Machine-learning estimates, not calculations

ZrGeTe4(010) [Cmc21] with a Zr5Te4(100) [I4/m] overlayer by estimated r2SCAN+rVV10 (remark: this method failed a lab check: work of separation) -> ideal work of separation (W_sep) 0.97 J/m2
P42/m La2Pd2O5(100) on P21/m PbTi3O7(001) by estimated r2SCAN+rVV10 -> ideal work of separation (W_sep) 1.59 J/m2
BN(100) [F-43m] with a FeNi3(111) [Pm-3m] overlayer by estimated r2SCAN+rVV10 (remark: this method failed a lab check: work of separation) -> ideal work of separation (W_sep) 2.8 J/m2
HfO2(111) [Fm-3m] with a Ti3SiC2(0001) [P63/mmc] overlayer by estimated r2SCAN+rVV10 (remark: this method failed a lab check: work of separation) -> ideal work of separation (W_sep) 2.43 J/m2
Te(10-10) [P3121] with a V(100) [Im-3m] overlayer by estimated r2SCAN+rVV10 (remark: this method failed a lab check: work of separation) -> ideal work of separation (W_sep) 3.06 J/m2
PbTi3O7(001) [P21/m] with a NbN(10-11) [P-6m2] overlayer by estimated r2SCAN+rVV10 (remark: this method failed a lab check: work of separation) -> ideal work of separation (W_sep) 2.84 J/m2
Pd4Se(100) [P-421c] with a HfIr3(110) [Pm-3m] overlayer by estimated r2SCAN+rVV10 -> ideal work of separation (W_sep) 4.5 J/m2
MnAl(001) [P4/mmm] with a Rh(100) [Fm-3m] overlayer by estimated r2SCAN+rVV10 -> ideal work of separation (W_sep) 6.04 J/m2
Sr2SnS4(010) [Ama2] with an YPt3(110) [Pm-3m] overlayer by estimated r2SCAN+rVV10 (remark: this method failed a lab check: work of separation) -> ideal work of separation (W_sep) 1.67 J/m2
RbNdO2(10-14) [R-3m] with a NdPt2(110) [Fd-3m] overlayer by estimated r2SCAN+rVV10 (remark: this method failed a lab check: work of separation) -> ideal work of separation (W_sep) 1.22 J/m2
W2B(001) [I4/mcm] with a Rh(100) [Fm-3m] overlayer by estimated r2SCAN+rVV10 -> ideal work of separation (W_sep) 6.77 J/m2
SiO2(001) [P41212] with a Ni3Ge(100) [Pm-3m] overlayer by estimated r2SCAN+rVV10 (remark: this method failed a lab check: work of separation) -> ideal work of separation (W_sep) 2.47 J/m2
P63/mmc Zn(0001) on Pm-3m BaMoO3(111) by estimated r2SCAN+rVV10 -> ideal work of separation (W_sep) 1.99 J/m2
Fm-3m Pd(111) on Pnma LaAsTe(100) by estimated r2SCAN+rVV10 (remark: this method failed a lab check: work of separation) -> ideal work of separation (W_sep) 2.18 J/m2
I4/mmm TaNi2(112) on I41/amd ZrSiO4(110) by estimated r2SCAN+rVV10 (remark: this method failed a lab check: work of separation) -> ideal work of separation (W_sep) 1.37 J/m2
Zr2InN(0001) [P63/mmc] with a Ta2Ni(110) [I4/mcm] overlayer by estimated r2SCAN+rVV10 -> ideal work of separation (W_sep) 4.5 J/m2